Estimates, from a fitted model

Columns: ML-estimated highest zone-centre phonon frequency [cm⁻¹]; ML-estimated thermal conductivity [W/(m K)]; ML-estimated hardness [GPa]
Ti2Ag6O7 = 700, 1.24, 2.99
Li3KO8 = 1191, 1.94, 2.26
EuGaGeH = 837, 3.82, 3.99
Er3AlCoS7 = 455, 1.35, 4.72
NaAlPt4O10 = 767, 5.7, 10.9
Cs2GaCo3O8 = 767, 1.92, 6.2
Cr1.3Ga0.7O3 = 721, 7.3, 16.3
TaFeP (F-43m) = 389, 14.9, 11.1
Sm2Mo4O13 = 864, 2.25, 6.3
CsHoMgF6 = 578, 1.63, 2.61
Pt2ICl3 = 348, 2.65, 1.23
CuMoO3 = 762, 3.25, 6.2
CuHo0.3Y1.7O4 = 622, 4.38, 8.2
Tm2Rh12As7 = 293, 5.6, 6.2
CoH4Pb2(BrO2)2 = 2653, 1.03, 1.63
FeC6 = 1407, 52, 27.4